Surrogate-model predictions

When a Ti-on-Si substitution next to a Bi-on-C substitution in 4H-carborundum [P63mc] is calculated with ML-HSE06 (remark: shallow levels aren't counted), the acceptor ionization energy (−/0) is 2.66 eV.